Within ML-r2SCAN+rVV10, BaIn3Mg4 (C2/m, no. 12) is found to have a K0 of 40 GPa.

Ga7Sc (Fm-3m, no. 225) was studied in ML-r2SCAN, where its K0 equals 70 GPa.